Estimates, from a fitted model

For each compound: ML-estimated elastic constant C44 [GPa]; ML-estimated rigidity modulus [GPa]; ML-estimated thermal conductivity κ [W/(m K)]
Ti0.03Zr0.97C0.94 (titanium zirconium carbide) [Fm-3m, #225]: 160 170 30.2
Cu2.9492Al0.9088Be0.1136Te0.0284 (copper aluminum beryllium telluride): 80 51 68
Al3Mo5 intermetallic: 99 110 18.6
Li2PtBr6: 7.8 9 1.08
Pt3Rh intermetallic: 101 80 60
Ca3Al2Si3Se12: 21.0 22 1.08
Ce(WO4)2: 28.0 32 2.49
Gd3GeRu: 27.8 31 2.01
Ta1.128Se1.99Te0.01: 18.6 29 4.12
Rb2AgBiCl6 (rubidium silver bismuth chloride): 7.9 9 0.433
NbVIn: 81 73 8.8
Sn0.1Ca0.9Se (tin calcium selenide): 30.5 33 2.27
Cu0.8Au0.2 intermetallic: 71 49 202
FeInNi2 intermetallic: 87 40 39.7
Ga0.8Co5.92Ni0.4W0.88: 131 100 13.8
ZnP4 (zinc phosphide): 38.2 43 4.83
Ge3Pd5: 52 41 15.7
TbCo2B2N: 85 100 21.9
TiGeO4: 89 100 4.97
Y0.2Cr0.8N: 150 150 8.0
Co1.79Fe1.21Cu intermetallic [F-43m, #216]: 103 64 88
BaCd3F8 (barium cadmium fluoride) [Fm-3m, #225]: 22.6 28 1.49
SmSeF: 46.2 47 3.13
CaPd intermetallic: 28.4 22 123
Yb0.61Y0.39 intermetallic: 20.4 12 2.38
Nb0.83Mo0.17 intermetallic: 29.3 43 49.1
YbF13 (ytterbium fluoride): 4.06 6.1 1.61
CuZrF6 (copper zirconium fluoride) [Fm-3m, #225]: 21.5 23 2.45
Ru3H (ruthenium hydride): 118 120 39.7
La3Ga2.9Al2.1SnO14: 55 51 1.68
Nb0.75Sb0.25BO4: 63 72 5.5
YTl2: 31.1 24 15.7